Estimated by a model fitted to DFT

surrogate r²SCAN+rVV10 predicts that a tetragonal Fe2B(001)/orthorhombic RuP2(010) junction (remark: this method failed a lab check: work of separation) has an ideal work of separation (W_sep) of 3.54 J/m2.